Estimates for ideal, clean interfaces

P63/mmc Ti(0001) on Fm-3m CaSe(100) by ML-r2SCAN+rVV10 (remark: this method failed a lab check: work of separation) -> work of separation 1.25 J/m2
LaH2(111)/cubic HfO2(111) interface by ML-r2SCAN+rVV10 (remark: this method failed a lab check: work of separation) -> work of separation 1.05 J/m2
PdSb2(110)/InF3(10-14) interface by ML-r2SCAN+rVV10 (remark: this method failed a lab check: work of separation) -> work of separation 1.01 J/m2
TbMg(110)/Ag(100) interface by ML-r2SCAN+rVV10 -> work of separation 2.23 J/m2
P-3m1 Tm2O2S(0001) on Pbca ZnSb(001) by ML-r2SCAN+rVV10 -> work of separation 0.85 J/m2
Pd4Se(110)/HoHg(100) interface by ML-r2SCAN+rVV10 -> work of separation 4.28 J/m2
ThO2(111)/BiPO4(0001) interface by ML-r2SCAN+rVV10 -> work of separation 1.03 J/m2
TiSi2(001) (Cmcm)/NdSe(100) interface by ML-r2SCAN+rVV10 -> work of separation 1.52 J/m2
Nb3Au(110)/PbS(110) interface by ML-r2SCAN+rVV10 (remark: this method failed a lab check: work of separation) -> work of separation 2.63 J/m2
FeSi(110)/Ba2ZrS4(101) interface by ML-r2SCAN+rVV10 -> work of separation 0.87 J/m2
RuTe2(111)/MgAl2C2(0001) interface by ML-r2SCAN+rVV10 -> work of separation 0.98 J/m2
LaMg3(100)/SiGe(110) interface by ML-r2SCAN+rVV10 (remark: this method failed a lab check: work of separation) -> work of separation 2.27 J/m2
bcc W(111)/CdP2(100) interface by ML-r2SCAN+rVV10 (remark: this method failed a lab check: work of separation) -> work of separation 2.44 J/m2
P-6m2 TaN(10-11) on Cmcm TiSi2(001) by ML-r2SCAN+rVV10 -> work of separation 3.64 J/m2
TiRu(100)/MgSe(100) interface by ML-r2SCAN+rVV10 (remark: this method failed a lab check: work of separation) -> work of separation 1.84 J/m2
V3Sn(100)/Al(100) interface by ML-r2SCAN+rVV10 -> work of separation 2.84 J/m2
AuSn(10-11)/SrHCl(001) interface by ML-r2SCAN+rVV10 (remark: this method failed a lab check: work of separation) -> work of separation 0.35 J/m2
Pm-3m SrMg(111) on Fm-3m ScSb(100) by ML-r2SCAN+rVV10 -> work of separation 1.19 J/m2
CoSi(100)/Hf(10-10) interface by ML-r2SCAN+rVV10 -> work of separation 4.05 J/m2
NbGe2(10-11)/Ag2BaSnS4(100) interface by ML-r2SCAN+rVV10 (remark: this method failed a lab check: work of separation) -> work of separation 1.37 J/m2
Pm-3m LaCd(100) on F-43m ZnSe(110) by ML-r2SCAN+rVV10 (remark: this method failed a lab check: work of separation) -> work of separation 1.66 J/m2
Ag(111) on Nb-ended aluminium diboride-type NbB2(0001) by ML-r2SCAN+rVV10 (remark: this method has passed no lab check, and failed one on pairs that react) -> work of separation 3.29 J/m2
C2/m Y2Si2O7(110) on F-43m NbRuSb(110) by ML-r2SCAN+rVV10 -> work of separation 1.33 J/m2
Nb3Au(100)/TiO2(112) (I41/amd) interface by ML-r2SCAN+rVV10 (remark: this method failed a lab check: work of separation) -> work of separation 2.79 J/m2